Surrogate-model predictions for known or invented materials (not calculations)

Crystal, Space group, Method, Localised surface plasmon Q factor (−ε1/ε2) for 633 nm light
Cr10ZnBa, Pmmm, ML-r²SCAN, 0.00
Ag2VAl13Ca3, I4mm, ML-r²SCAN, 0.06
Sc6Sb5S, C2/m, ML-r²SCAN+rVV10, 0.00
Ag3CuZn2La2, P4mm, ML-r²SCAN, 0.90
Zn8SrLa3, P3m1, ML-r²SCAN, 0.38
Al3Ni7La2, P2/m, ML-r²SCAN, 0.38
Mo7TiS16, P-43m, ML-r²SCAN+rVV10, 0.01
CoNiLa2C, P4/mmm, ML-r²SCAN, 0.11